# Predictions of a model fitted to DFT (not first-principles results)

AlLa<sub>2</sub>P<sub>3</sub> (Pnma, orthorhombic), Si replacing Al (Si<sub>Al</sub>), in the growth limit that most favours this defect by ML-r2SCAN with HSE06 band edges (remark: further charges may be stable) → formation energy with the Fermi level at midgap 0.0 eV
MgCd3Se4 (P-4) by ML-r2SCAN+rVV10 → direction-averaged coefficient of linear thermal expansion (CLTE) at 300 K 4 ×10⁻⁶ K⁻¹
HfLiNaRb<sub>2</sub>O<sub>4</sub> (P-1, triclinic), temperature: 300 by ML-DFT-r2SCAN → κ<sub>L</sub> (avg., isotopically pure, 300 K, r2SCAN-BTE) 1.0 W/(m K)
Zr<sub>2</sub>Ac<sub>2</sub>O<sub>7</sub> (Fd-3m, cubic), carriers: holes by ML-HSE06 with spin-orbit coupling where it matters, averaged at 300 K → average effective mass of holes with the HSE06 hybrid functional 1.8 m_e
Al2Ag9Sb3S14 (R-3m), Ag migration by the vacancy mechanism, charge: 1, path: the easiest by ML-r2SCAN on a learned potential's paths → migration energy 0.4 eV
Rb3RaIn2Hf2SbO12 (P3m1) by ML-DFT-PBEsol → G-modulus 73 GPa
Sn<sub>2</sub>Nb<sub>3</sub>N (P4<sub>1</sub>32, cubic), Sn_Nb + Nb_Sn antisite pair, charge: 0 by ML-DFT-r2SCAN → swap energy ΔE<sub>swap</sub> for two nearby atoms 2.6 eV
KMgCl3 (P4/mbm) by ML-r2SCAN and r2SCAN+rVV10 → static ε<sub>r</sub> 9
V<sub>4</sub>Al<sub>4</sub>Ba<sub>7</sub>Si<sub>10</sub> (P1, triclinic) by ML-DFT-r2SCAN → heat of formation -0.4 eV per atom
NiTi4O8 (C2/m) by ML-r2SCAN+U → K<sub>0</sub> 144 GPa
ordered Sr<sub>0.5</sub>Ca<sub>0.5</sub>Al<sub>2</sub> (F-43m, cubic) by ML-DFT-r2SCAN → plasma energy 5.6 eV
WTa<sub>3</sub> (P4/mmm, tetragonal) by ML-DFT-r2SCAN (remark: without LO-TO splitting) → highest optical phonon frequency at Γ 182 1/cm
non-crystalline 75.8TiO<sub>2</sub>·9.9B<sub>2</sub>O<sub>3</sub>·8.1Al<sub>2</sub>O<sub>3</sub>·6.2Y<sub>2</sub>O<sub>3</sub> by ML-DFT-r2SCAN (remark: a learned potential made the glass) → total dielectric constant (electronic + ionic) 20
BeBaB<sub>4</sub>O<sub>8</sub> (P2<sub>1</sub>/c, monoclinic), Si replacing B (Si<sub>B</sub>) by ML-r2SCAN with HSE06 band edges (remark: further charges may be stable) → (0/−1) CTL above the VBM 5.8 eV
Ga<sub>2</sub>In<sub>2</sub>PdMg<sub>5</sub> (Pmmn, orthorhombic) by ML-DFT-r2SCAN → plasma energy 5.2 eV
orthorhombic FeAl<sub>3</sub>Si<sub>2</sub>(100)/cubic LaAlO<sub>3</sub>(110) stack by ML-r2SCAN+rVV10 (remark: this method failed a lab check) → work of separation 1.7 J m-2
C3H4CdIN3S (P21/c) by ML-r2SCAN+rVV10 → hole effective mass m<sub>h</sub>* 4 m_e
GaNiY<sub>2</sub> (P2<sub>1</sub>/m, monoclinic) by ML-DFT-r2SCAN → K<sub>0</sub> 72 GPa
Rh(111)/monolayer SnS<sub>2</sub> by ML-r2SCAN+rVV10 → unrelaxed work of separation W<sub>sep</sub> 3.2 J m-2
Cd<sub>2</sub>CuO<sub>3</sub> (C2/m, monoclinic), (13-1) slab by ML-DFT-r2SCAN → DFT-r2SCAN H<sub>2</sub>O adsorption energy -0.7 eV
Al<sub>2</sub>Ca (Imma, orthorhombic), (121) slab by ML-DFT-r2SCAN → vacuum work function 3.6 eV
non-crystalline Mg<sub>0.48</sub>Si<sub>0.48</sub>Sc<sub>0.04</sub>O<sub>1.147</sub>N<sub>0.235</sub> by ML-DFT-r2SCAN (remark: a learned potential made the glass) → formation energy -2.6 eV per atom
TaScMg<sub>2</sub>N<sub>4</sub> (Pc, monoclinic) by ML-DFT-r2SCAN → high-frequency dielectric constant ε<sub>∞</sub> 5.6
CuGa<sub>3</sub>YLa<sub>3</sub> (P2, monoclinic) by ML-DFT-r2SCAN → intrinsic resistivity at 300 K 173 uOhm cm
non-crystalline 48La<sub>2</sub>O<sub>3</sub>·28Al<sub>2</sub>O<sub>3</sub>·24Ta<sub>2</sub>O<sub>5</sub> by an ML model of a learned potential → ρ<sub>mass</sub> 6.1 g/cm³
Zn<sub>2</sub>Ca (Cmcm, orthorhombic) by ML-DFT-r2SCAN → estimated band gap 0.0 eV
Li<sub>8</sub>N<sub>2</sub>Se (I4<sub>1</sub>md, tetragonal), O replacing Se (O<sub>Se</sub>) by ML-DFT-HSE06 (remark: further charges may be stable) → (+1/0) CTL above the VBM 0.3 eV
Zn<sub>2</sub>AcCa (Fm-3m, cubic) by ML-DFT-r2SCAN → intrinsic resistivity at 300 K 28 uOhm cm
Sr<sub>2</sub>CaSb<sub>4</sub>Pd<sub>4</sub> (P-6m2, hexagonal), (20-21) slab by ML-RPBE → RPBE ΔE<sub>ads</sub>(*H) 0.0 eV
CdSe(0001)/BePd interface by ML-DFT-r2SCAN → areal energy density of the interface 0.7 J m-2
ZrEuSbO<sub>6</sub> (P312, trigonal) by ML-DFT-r2SCAN → CBM effective mass 11 m_e
β-(Al<sub>0.375</sub>Ga<sub>0.625</sub>)<sub>2</sub>O<sub>3</sub>–β-Al<sub>1.25</sub>In<sub>0.25</sub>Ga<sub>0.5</sub>O<sub>3</sub> heterointerface grown on β-Al<sub>0.25</sub>In<sub>0.25</sub>Ga<sub>1.5</sub>O<sub>3</sub>(010) by an ML model of a dielectric-dependent hybrid + spin-orbit coupling (remark: this method failed a lab check) → valence-band offset (β-Al<sub>0.75</sub>Ga<sub>1.25</sub>O<sub>3</sub> minus β-Al<sub>1.25</sub>In<sub>0.25</sub>Ga<sub>0.5</sub>O<sub>3</sub>) 0.2 eV